Estimated by a model fitted to DFT

I4/m Hf5Te4(100) on F-43m YPtSb(110); ML-estimated r²SCAN+rVV10 (remark: this method failed a lab check: work of separation); work of separation: 1.2 J/m²